Approximate values from a learned model (not calculations).

Calculations on the Y_Sn–Sn_Y double antisite in Y-Sn compound YSn (Cmcm) (charge: 0) with ML-r²SCAN yield a formation energy of a close antisite pair of 3.90 eV.

With ML-r²SCAN, we obtain for a-Hf-Al-O-N (cation ratio Hf:Al = 86:14, N/(N+O) = 0.4) (remark: a learned potential made the glass) a zero-frequency dielectric constant of 22.2.

Calculations on LiGaO2 (I-42d) with ML-r²SCAN yield an average linear thermal expansion coefficient at 300 K of 9.0 10⁻⁶/K.

With ML-r2SCAN+rVV10 with HSE06 band edges, we obtain for rhombohedral IrF3(10-14)/tetragonal AlInP2(100) [zincblende (110)] a valence band offset (IrF3 relative to AlInP2) of -0.20 eV.

Calculations on a-Ge–Si–Sb–Te (8 at.% Ge, 17 at.% Si, 41 at.% Sb and 34 at.% Te) with an ML model of a learned potential yield a mass density ρ_m of 5.33 g cm⁻³.

Calculations on the interface between Zr0.6Pb0.4O2 and GaN with ML-r2SCAN with hybrid band edges (remark: a learned potential made the glass; this method failed a lab check) yield an electron barrier height of 0.77 eV.

With ML-r2SCAN+rVV10, we obtain for monolayer ZrS2/Pt3Sn(111) an ideal work of separation (unrelaxed) of 1.05 J m-2.

With ML-r2SCAN, with HSE06's ε∞, we obtain for the aluminum hafnium oxide Al2Hf2O7 (Fd-3m) an ε_s of 38.8.

Calculations on the barium aluminum gallium telluride BaAl2Ga2Te7 (Pmn2_1) with ML-HSE yield a high-frequency dielectric constant of 7.35.

With ML-r²SCAN, we obtain for TiTaSn4 (I4/mcm) a formation enthalpy of -0.07 eV atom⁻¹.

Calculations on amorphous S83Y17 oxynitride with 40% N with an ML model of a learned potential yield a mass density ρ_m of 3.52 g cm⁻³.

With ML-r2SCAN+rVV10, we obtain for Co(0001) on LaInO3(100) (orthorhombic perovskite structure) (remark: this method failed a lab check) a reversible work per unit area to separate the interface into two free surfaces of 1.80 J m-2.

Calculations on a Co2Si/ZnTe(001) Schottky contact with ML-r²SCAN yield an interface energy of 1.71 J m-2.

With ML-r2SCAN with HSE06 band edges, we obtain for a TiIr3/α-Ga2O3(0001) Schottky contact (remark: this method failed a lab check) an electron Schottky barrier of 0.72 eV.

Calculations on amorphous silicon titanium oxide (Ti/(Si+Ti) = 0.3) with ML-r²SCAN (remark: a learned potential made the glass) yield a predicted bandgap with tail states of 3.52 eV.

Calculations on the cubic Au(111)/hexagonal CdSe(10-10) interface with ML-r2SCAN+rVV10 with HSE06 band edges (remark: this method failed a lab check) yield an electron Schottky barrier of 0.38 eV.

Calculations on the monoclinic TaAs2(20-1)/tetragonal SnO2(100) interface with ML-r2SCAN+rVV10 with HSE06 band edges (remark: this method failed a lab check) yield an electron Schottky barrier of -0.31 eV.

With ML-r²SCAN, we obtain for the nickel molybdenum nitride Ni2Mo3N6 (P6_3/mcm) a formation enthalpy of -0.27 eV atom⁻¹.

Calculations on the Ca-Ag-Al compound Ca2Ag9Al (R-3m) with ML-r²SCAN yield a formation enthalpy of -0.11 eV atom⁻¹.

With ML-r2SCAN+rVV10, we obtain for Sn3Al15LaTe6Se21 (P-1) an effective mass of holes of 2.84 m₀.

Calculations on TlK2ScF6 (R-3) with ML-r²SCAN yield an effective mass of holes of 2.46 m₀.

Calculations on the Li-Ni-Zn compound LiNi4Zn8 (I4/mmm) with ML-r2SCAN, quasi-harmonic to first order yield a r²SCAN orientation-averaged coefficient of linear thermal expansion at 300 K of 15.7 10⁻⁶/K.

Calculations on Ge at the Te position (Ge(Te)) in zinc telluride ZnTe (P6_3mc) (at the defect's most favorable μ limit) with ML-r2SCAN+rVV10 with HSE06 band edges (remark: further charges may be stable) yield a formation energy for E_F in the middle of the band gap of 1.47 eV.

Calculations on a Pt3Te4/AlN(0001) Schottky contact with ML-r2SCAN with HSE06 band edges (remark: this method failed a lab check) yield an electron Schottky barrier of 1.96 eV.

With ML-r²SCAN, we obtain for the (310) face of Ni-Mn compound NiMn3 (Pm-3m) a r²SCAN ΔE_ads(O) of -1.49 eV.

Calculations on the tantalum telluride Ta5Te8 (P6_3/mmc) with ML-r²SCAN (remark: without LO-TO splitting) yield a maximum zone-center phonon frequency (no LO-TO splitting) of 223 cm-1.

Calculations on Ta(110) on TaB(101) (CrB structure) with ML-r2SCAN+rVV10 (remark: this method failed a lab check) yield a reversible work per unit area to separate the interface into two free surfaces of 4.90 J m-2.

With ML-r²SCAN, we obtain for the Ca-La-Ni compound Ca2LaNi (Cmcm) a shear modulus G of 13.5 GPa.

With ML-r²SCAN, we obtain for the rubidium hafnium nitride RbHf6N7 (P3m1) a predicted band gap of 0.00 eV.

With ML-r2SCAN+U and HSE06, we obtain for MgMn4O10 (Amm2) an ε_s of 12.7.

With ML-r2SCAN+rVV10, we obtain for WCd2MgBr2O5 (P1) an effective mass of holes of 2.78 m₀.

With ML-r²SCAN, we obtain for the dilute limit of Co doping in Ir (Fm-3m) a solution energy E_sol (elemental solute reference) of 0.12 eV.